A fitted model's guesses for real and hypothetical materials (not calculations)

With ML-r2SCAN+rVV10, we obtain for Be$_2$Sn$_2$Te$_3$As$_3$P$_3$ (space group P2$_1$) an estimated volume deformation potential of the minimum direct band gap of 2.76 eV.
Calculations on Ca2MnAsO6 (space group P21/m) with ML-r2SCAN+U yield an estimated volume deformation potential of the minimum direct band gap of 0.98 eV.
Calculations on Zn5V3O13 (space group Fmmm) with ML-r2SCAN meta-GGA yield an estimated volume deformation potential of the minimum direct band gap of 0.72 eV.
Calculations on Ba$_5$Tm$_8$Cd$_4$O$_{21}$ (space group I4/m) with ML-r2SCAN meta-GGA (remark: 4f levels left out) yield an estimated volume deformation potential of the minimum direct band gap of -2.70 eV.
With ML-r2SCAN+U, we obtain for Ca$_2$(AsO$_4$)(OH) (space group Pnnm) an estimated volume deformation potential of the minimum direct band gap of -2.64 eV.
With ML-r2SCAN+rVV10, we obtain for C10H10AgMnF4N4S (space group P21212) an estimated volume deformation potential of the minimum direct band gap of 0.85 eV.
Calculations on KTiF$_6$ (space group P$\bar{1}$) with ML-r2SCAN meta-GGA yield an estimated volume deformation potential of the minimum direct band gap of 0.36 eV.
With ML-r2SCAN+rVV10, we obtain for BaCa3P8F48 (space group R-3) an estimated volume deformation potential of the minimum direct band gap of -1.76 eV.
Calculations on K$_4$SeO$_4$ (space group P2$_1$/c) with ML-r2SCAN meta-GGA yield an estimated volume deformation potential of the minimum direct band gap of -1.13 eV.
Calculations on perovskite DyGaO$_3$ with ML-r2SCAN meta-GGA (remark: 4f levels left out) yield an estimated volume deformation potential of the minimum direct band gap of -11.12 eV.
Calculations on SrSnTeS (space group Pmm2) with ML-r2SCAN+rVV10 yield an estimated volume deformation potential of the minimum direct band gap of 2.61 eV.
Calculations on SrGe(AsO$_4$)$_2$ (space group C2/m) with ML-r2SCAN meta-GGA yield an estimated volume deformation potential of the minimum direct band gap of -3.22 eV.
Calculations on K$_3$H$_3$I$_3$BrCl$_2$ (space group Pm) with ML-r2SCAN+rVV10 yield an estimated volume deformation potential of the minimum direct band gap of -1.04 eV.
Calculations on Mg$_3$Ga$_2$Se$_6$ (space group R3) with ML-r2SCAN+rVV10 yield an estimated volume deformation potential of the minimum direct band gap of -2.04 eV.
Calculations on ZnInF$_5$ (space group P2$_1$/c) with ML-r2SCAN+U yield an estimated volume deformation potential of the minimum direct band gap of -0.56 eV.
With ML-r2SCAN meta-GGA, we obtain for BaSnGe$_3$O$_9$ (space group P$\bar{6}$c2) an estimated volume deformation potential of the minimum direct band gap of -5.94 eV.
With ML-r2SCAN+rVV10, we obtain for Ca(NH$_3$)(H$_5$BN)$_2$ (space group P2$_1$/c) an estimated volume deformation potential of the minimum direct band gap of -0.64 eV.
With ML-r2SCAN+U, we obtain for MnNbF$_5$ (space group C2/c) an estimated volume deformation potential of the minimum direct band gap of 0.38 eV.
With ML-r2SCAN+rVV10, we obtain for Ag2H6P2S (space group P-1) an estimated volume deformation potential of the minimum direct band gap of 0.79 eV.
With ML-r2SCAN+U, we obtain for Rb$_4$KLiFe$_2$F$_{12}$ (space group R$\bar{3}$m) an estimated volume deformation potential of the minimum direct band gap of 0.38 eV.
With ML-r2SCAN+rVV10, we obtain for Ag2ZnSnTe4 (space group I-4) an estimated volume deformation potential of the minimum direct band gap of -2.24 eV.
Calculations on Ca$_2$OTe (space group P4/nmm) with ML-r2SCAN+rVV10 yield an estimated volume deformation potential of the minimum direct band gap of 2.62 eV.
Calculations on Ca$_3$BCNF$_2$ (space group Pnma) with ML-r2SCAN meta-GGA yield an estimated volume deformation potential of the minimum direct band gap of -0.42 eV.
Calculations on Au2Ni2O5 (space group C2/c) with ML-r2SCAN+U yield an estimated volume deformation potential of the minimum direct band gap of -0.55 eV.
With ML-r2SCAN meta-GGA, we obtain for SrGa$_2$(SeO$_3$)$_4$ (space group P$\bar{1}$) an estimated volume deformation potential of the minimum direct band gap of 0.24 eV.
Calculations on SrAl2CoMoO9 (space group C2) with ML-r2SCAN+U yield an estimated volume deformation potential of the minimum direct band gap of 0.96 eV.
Calculations on Sr$_2$GeS$_8$O$_{28}$ (space group P2$_1$/c) with ML-r2SCAN meta-GGA yield an estimated volume deformation potential of the minimum direct band gap of -1.23 eV.
With ML-r2SCAN meta-GGA, we obtain for YGaO$_3$ (space group Pnma) an estimated volume deformation potential of the minimum direct band gap of -11.11 eV.
Calculations on Sc2FeCuF10 (space group Pmmn) with ML-r2SCAN+U yield an estimated volume deformation potential of the minimum direct band gap of 0.70 eV.
With ML-r2SCAN+rVV10, we obtain for C$_{14}$H$_{16}$O$_2$ (space group P2$_1$/c) an estimated volume deformation potential of the minimum direct band gap of 1.12 eV.
With ML-r2SCAN meta-GGA, we obtain for AgBiW$_2$O$_8$ (space group C2/c) an estimated volume deformation potential of the minimum direct band gap of 3.88 eV.